A machine-learned model estimated all of the following values to approximate the stated functional; they are not calculations or measurements. Some random noise has been added.

Note on amorphous Ga0.9Al0.1O1.5 on Si(001) with an extra Pt atom between lattice sites at the interface (remark: an idealized interface; a learned potential made the glass): segregation energy with surrogate r2SCAN is about -0.4 eV.
Method: surrogate r2SCAN; property: solute segregation energy (energy with the dopant at its preferred interface site less that with it in the semiconductor); structure: a single S interstitial at the interface of Si(001) with an overlayer of amorphous In0.8Nb0.2O1.7 (remark: an idealized interface; a learned potential made the glass); value: -3.3 eV.
For the dopant segregation energy of an interface between amorphous Lu0.8Nb0.2O1.7 and Ge(001) containing the Be_Ge substitutional defect (remark: an idealized interface; a learned potential made the glass), surrogate r2SCAN yields -1.78 eV.
The entry for In substituting for Si at the Lu/Si(110) interface (remark: an idealized interface) records the surrogate r2SCAN segregation energy (final minus initial energy as the dopant leaves the semiconductor interior for the best interface site) as -1.5 eV.
